Within ML-HSE06 + SOC, the junction between In$_{0.5}$Al$_{0.5}$As$_{0.3125}$Sb$_{0.6875}$ and Hg$_{0.5}$Cd$_{0.5}$Se$_{0.625}$Te$_{0.375}$ on a (001) GaSb substrate (remark: this method failed a lab check) is found to have a CBO (second layer − the first layer) of -1.01 eV. Within ML-HSE06 + SOC, AlSb/AlAs0.4375Sb0.5625 on InP(001) (remark: this method failed a lab check) is found to have a CBO (second layer − the first layer) of 0.02 eV. Within ML-HSE06 + SOC, the junction between In$_{0.375}$Ga$_{0.625}$As$_{0.8125}$Sb$_{0.1875}$ and In$_{0.3125}$Ga$_{0.6875}$As$_{0.875}$P$_{0.125}$ on a (001) In$_{0.5625}$Al$_{0.4375}$As substrate (remark: this method failed a lab check) is found to have a CBO (second layer − the first layer) of 0.03 eV. the junction between GaAsSb (Sb fraction 0.625) and InAlP (In fraction 0.375) on a (110) GaAs substrate was studied in ML-HSE06 + SOC (remark: this method failed a lab check), where its CBO (second layer − the first layer) equals 0.08 eV. Within ML-HSE06 + SOC, InAs/Al0.25Ga0.75Sb on In0.625Al0.375As(001) (remark: this method failed a lab check) is found to have a CBO (second layer − the first layer) of 1.14 eV. Within ML-HSE06 + SOC, the junction between ZnS$_{0.3125}$Se$_{0.5}$Te$_{0.1875}$ and GaAsP (P fraction 0.8125) on a (001) GaP substrate (remark: this method failed a lab check) is found to have a CBO (second layer − the first layer) of 0.13 eV. In0.1875Ga0.8125As/Al0.6875Ga0.3125As on In0.1875Ga0.8125As(001) was studied in ML-HSE06 + SOC (remark: this method failed a lab check), where its CBO (second layer − the first layer) equals 0.54 eV. the junction between aluminum nitride and InAlN (In fraction 0.25) on a (10$\bar{1}$0) GaN substrate was studied in ML-HSE06 + SOC (remark: this method failed a lab check), where its CBO (second layer − the first layer) equals -1.15 eV.